{"formula": "tetragonal Se4CuO5", "sg": "P4/mmm, #123", "xc": "ML-DFT (r2SCAN)", "stiffness matrix element C44 [GPa]": 10.6}
{"formula": "orthorhombic Ba2AlAg2", "sg": "Cmm2, #35", "xc": "ML-DFT (r2SCAN)", "stiffness matrix element C44 [GPa]": 10.4}